ML estimates (not calculations):

ML-HSE06 run on magnesium beryllium telluride MgBe25Te26 in P3, #143 finished: optical permittivity ε_opt = 6.7
ML-r2SCAN run on yttrium borate in P6_3/mmc, #194 finished: optical permittivity ε_opt = 3.1
ML-HSE06 run on MgCl2 in P-3m1 finished: optical permittivity ε_opt = 2.7
ML-HSE06 run on potassium orthonitrate in Pnma, #62 finished: optical permittivity ε_opt = 2.3
ML-r2SCAN run on hafnium scandium bismuth fluoride Hf3ScBiF18 in Fdd2, #43 finished: optical permittivity ε_opt = 2.4
ML-r2SCAN run on AcPbO2Cl in I4mm, #107 finished: ε_elec from r2SCAN = 4.4
ML-HSE06 run on β-germanium tetrabromide finished: optical permittivity ε_opt = 3.2
ML-HSE06 run on cadmium gold tin sulfide CdAu2SnS4 in I222, #23 finished: optical permittivity ε_opt = 5.9
ML-r2SCAN run on ScSbO4 in P2_1/c, #14 finished: ε_elec from r2SCAN = 4.2
ML-r2SCAN run on cesium rubidium hafnium arsenide CsRbHfAs2 in P-4m2, #115 finished: optical permittivity ε_opt = 6.4
ML-r2SCAN run on BiAsSe3 in R3m, #160 finished: ε_elec from r2SCAN = 22
ML-r²SCAN+U and HSE06 run on VOF2 in Cc finished: optical permittivity ε_opt = 3.3
ML-HSE06 run on bismuth copper aluminum oxide Bi23CuAl8O48 in P1, #1 finished: optical permittivity ε_opt = 5.1
ML-HSE06 run on lead silver oxide Pb2Ag2O3 in C2/m, #12 finished: optical permittivity ε_opt = 6.0
ML-HSE06 run on C4H8Cl2NpS3 in C2/c finished: optical permittivity ε_opt = 3.4
ML-r²SCAN and r²SCAN+rVV10 run on Ga13AlSb12PSe17 in P2_1, #4 finished: optical permittivity ε_opt = 9